None of the values below was calculated or measured; each is a machine-learned estimate of what the named method would yield. Some random noise has been added.

For a pair made of Au incorporated on the Si sublattice and S incorporated on the O sublattice (Au_Si–S_O) in tetragonal zirconium orthosilicate (No. 141), ML-estimated HSE06 gives the binding energy (positive if they attract) (between neutral defects) as about 1.95 eV.
In the case of the defect in diamond cubic Si (Fd-3m) made by adding the Au_i defect to a vacant site bordered by two In in substitutional positions, the trap binding energy (last interstitial only, all species neutral, positive if trapped) from ML-estimated HSE06 is about 3.9 eV.
Modelling a substitutional Te atom at the Sr (fcc)/SiGe (001) interface (remark: an idealized interface) with ML-estimated r2SCAN, one finds that the dopant segregation energy (best interface site relative to the semiconductor interior, negative if the interface is preferred) is -5.3 eV.
For the complex binding energy (> 0 is attractive) for neutral pair from neutral constituents of Ba replacing Ga next to Cl replacing P in 3C-GaP, ML-estimated HSE06 yields 3.2 eV.
In the case of the tellurium-iron pair (Te_P–Fe_Ga) in zincblende gallium phosphide, the association energy for neutral pair from neutral constituents (> 0 is attractive) from ML-estimated HSE06 is 1.31 eV.
Next is the complex formed by Si-site Ru and Si-site Ru in zincblende Si₀.₅Ge₀.₅ (an ordered alloy), where ML-estimated HSE06 puts the binding energy (positive if they attract) (between neutral defects) at about 0.2 eV.
For the fluorine–carbon complex (F(i)–C(As)) in cubic GaAs, we find the ML-estimated HSE06 binding energy (positive if they attract) (between neutral defects) to be 0.9 eV.
Method: ML-estimated r2SCAN; property: relaxed interfacial work of separation; structure: the Pb (111)/Ti-terminated Ti5Si3 (10-11) boundary decorated with H at a dose of 6.6e14 cm^-2 (remark: not checked against measurements); value: 0.70 J/m^2.
In this work, the energy of segregation (dopant at the optimal interface site minus dopant in the semiconductor) for a single Nb interstitial at the junction of a-Si0.6Ca0.4O1.16N0.29 and SiGe (001) (remark: an idealized interface; a learned potential made the glass) at the ML-estimated r2SCAN level is -1.8 eV.
When a layer of Au (111) on a substrate of MoN-terminated MoN (11-20) with Ti at a coverage of 1/4 ML sandwiched between them (remark: this method has passed no lab check, and failed one on pairs that react) is treated with ML-estimated r2SCAN+rVV10, the relaxed interfacial work of separation is 3.0 J/m^2.
With exchange and correlation described by ML-estimated r2SCAN+rVV10, the separation energy per unit area (after relaxation, impurity kept on the side that minimizes the energy) for Al (001) on TaSi2 (0001) with 7.1e14 S atoms per square centimetre trapped beneath the film (remark: this method has passed no lab check, and failed one on pairs that react) is about 1.3 J/m^2.
In ML-estimated HSE06, the pair binding energy (neutral defects, energy released on pairing) associated with a Na_Si-Ti_Si pair in elemental silicon is 2.4 eV.
For a system consisting of one Mn atom in an interstitial position in the interfacial region of Ni2B/Si (111) (remark: an idealized interface), the ML-estimated r2SCAN segregation energy per atom (most stable interface position minus a position inside the semiconductor) is -2.13 eV.
Note on one Nb atom in an interstitial position at the Si (001) face beneath a layer of TaAl3 (remark: an idealized interface): segregation energy (negative when the best interface site is more stable than a site inside the semiconductor) with ML-estimated r2SCAN is about -2.4 eV.
Our ML-estimated HSE06 estimate of the binding energy (positive if they attract) (between neutral defects) for the Pt_Cd-v_Te associate in zinc-blende CdTe (F-43m) is 1.02 eV.
In the ML-estimated r2SCAN+rVV10 description of polar orthorhombic hafnia-type HfO2 (210) covered first with Mg at an areal density of 7.0 nm^-2 and then with TiAl (101) (remark: this method failed a lab check: a work of adhesion's change between two substrates), the work of separation after relaxation is 1.7 J/m^2.
This section concerns the Pt (001)-on-MgO (110) interface carrying 7.4 Zr atoms per square nanometre (remark: not checked against measurements), whose relaxed separation work in ML-estimated r2SCAN is 2.33 J/m^2.
